crystal & theory & remark & result \\
\hline
a-Al-Sc-O (cation ratio Al:Sc = 73:27) & ML-DFT (r2SCAN) & a learned potential made the glass & estimated band gap (tail states included) 4.17 eV \\
amorphous Si76Al11Sr8Mg5 oxide & an ML model of a learned potential & - & mass per unit volume 2.46 g/cm^3 \\